# Machine-learning estimates for known or invented materials

At the ML-r2SCAN level, the IrLa2YO6(11-3) surface (P21/c, #14) (from the bulk band edges) shows an ionization energy of 4.24 eV.

At the ML-r²SCAN+U and HSE06 level, Pb2MnTiO6 (P21/c) shows a static dielectric constant of 103.

At the ML-r²SCAN+rVV10 with HSE06 band edges level, F-43m ZnTe (110) with a P-3m1 PtSe2 (0001) overlayer (remark: this method failed a lab check) shows an electron barrier of 1.47 eV.

According to ML-r2SCAN, Zr9Mo4Si (P63/mmc) has a plasma frequency of 1.84 eV.

According to an ML model of the study of adsorption in HSE06 (starting from r²SCAN's structures), the (131) surface of GeIr5 (Cmmm) has an adsorption energy of H by HSE06 of -0.66 eV.

According to ML-r2SCAN, amorphous niobium titanium silicon zirconium oxide (Nb0.31Ti0.29Si0.25Zr0.15O2.155) (remark: a learned potential made the glass) has a static dielectric constant of 16.5.

According to ML-r2SCAN, Al8Pd3La3 (Immm, #71) has an estimated band gap of 0.00 eV.

According to ML-r²SCAN+rVV10, monolayer ZrS3 on NbC(100) has a unrelaxed work of separation of 0.73 J/m².